# Values estimated by a neural network for known or invented materials

Cu3Si2Bi3 (P1) by ML-r2SCAN+rVV10 => cohesive energy 3.61 eV/atom
AgLa2Ni3Si4Ti3V9 (P-4m2) by ML-r²SCAN => cohesive energy 4.91 eV/atom
ScCrN (scandium chromium nitride) (R-3m) by ML-r²SCAN => cohesive energy 5.28 eV/atom
BaTi6Si9Ni17Te4 (Amm2) by ML-r²SCAN => cohesive energy 4.98 eV/atom
intermetallic Pt5Zn (Cmmm) by ML-r²SCAN => cohesive energy 5.27 eV/atom
IrPt9Sn4TaZn9 (P2_1/m) by ML-r²SCAN => cohesive energy 4.33 eV/atom
Ra3In2Te4 (radium indium telluride) (P-3m1) by ML-r²SCAN => cohesive energy 3.44 eV/atom
PPdS2Y4 (P2/m) by ML-r²SCAN => cohesive energy 5.53 eV/atom